- non-crystalline As15Ga22Se45Te18: an ML model of a learned potential density 4.74 g/cm³
- amorphous As23Sb11Te66: an ML model of a learned potential density 5.73 g/cm³
- non-crystalline Sb6Si5Te89: an ML model of a learned potential density 5.70 g/cm³
- non-crystalline Si0.44Mg0.33Sr0.23O1.44: an ML model of a learned potential density 3.15 g/cm³